| crystal | method | remark | estimated Tauc gap [eV] |
|---|---|---|---|
| amorphous zirconium lead barium oxide (Pb/(Zr+Pb+Ba) = 0.44, Ba/(Zr+Pb+Ba) = 0.03) | ML-r2SCAN with HSE06's shift | a learned potential made the glass; this method failed a lab check | 3.2 |
| a-Zr-Sb-Ge (33 at.% Sb and 12 at.% Ge, balance Zr) | ML-r2SCAN with HSE06's shift | a learned potential made the glass; this method failed a lab check | 2.4 |
| amorphous silicon sodium boron oxide (Na/(Si+Na+B) = 0.41, B/(Si+Na+B) = 0.17) | ML-r2SCAN with HSE06's shift | a learned potential made the glass; this method failed a lab check | 5.8 |
| amorphous Si46Na30W24 oxide | ML-r2SCAN with HSE06's shift | a learned potential made the glass; this method failed a lab check | 4.6 |
| a-S-Se-Ag (36 at.% Se and 8 at.% Ag, balance S) | ML-r2SCAN with HSE06's shift | a learned potential made the glass; this method failed a lab check | 1.3 |
| amorphous Hf91Ir5Zn4 oxide | ML-r2SCAN with HSE06's shift | a learned potential made the glass; this method failed a lab check | 4.7 |
| amorphous Ta68Si23Pb9 oxide | ML-r2SCAN with HSE06's shift | a learned potential made the glass; this method failed a lab check | 4.7 |
| amorphous barium zirconium boron oxide (Zr/(Ba+Zr+B) = 0.21, B/(Ba+Zr+B) = 0.06) | ML-r2SCAN with HSE06's shift | a learned potential made the glass; this method failed a lab check | 4.3 |